# A fitted model's guesses for possibly hypothetical materials (not calculations)

compound; space group; method; result
SrCd₂O₃; Cmcm, #63; ML-r2SCAN; clamped-ion permittivity ε_∞ computed with the r2SCAN functional 4.35
NaSbSe₂; Fd3̄m, #227; ML-r2SCAN; ε_inf 10.6
Ba7SrSc4Fe4O20; Imma; ML-r2SCAN; ε_inf 4.58
Sn2TeS3; I-4; ML-r2SCAN; clamped-ion permittivity ε_∞ computed with the r2SCAN functional 6.29
La₂Hf₂O₇; Fd3̄m, #227; ML-HSE06, on the structure from r2SCAN; ε_∞ (HSE06) 4.07
BaZnAsCl; P4/nmm, #129; ML-r2SCAN; ε_inf 6.84
LaIrCl₇; P2₁, #4; ML-r2SCAN0; ε_inf 3.71
Al₂GeS; I4̄2d, #122; ML-HSEsol; ε_inf 8.7
defect chalcopyrite MgGa₂Se₄; -; ML-r2SCAN; clamped-ion permittivity ε_∞ computed with the r2SCAN functional 5.82
Na₂GaAlSn₄; P2₁, #4; ML-HSE06; ε_inf 19.1
CuAl5O9; Fm-3m; ML-r2SCAN; ε_inf 4.64
ThSiS₄; I4₁/amd, #141; ML-r2SCAN and r2SCAN+rVV10; ε_inf 5.98
FrCr5S8; C2/m; ML-HSE06; ε_inf 7.81
Ba(OH)₂; Cm, #8; ML-r2SCAN and r2SCAN+rVV10; ε_inf 2.84
SrH2; Pca21; ML-HSE06; ε_inf 3.64
BeH₂; Ibam, #72; ML-HSE06; ε_inf 3.02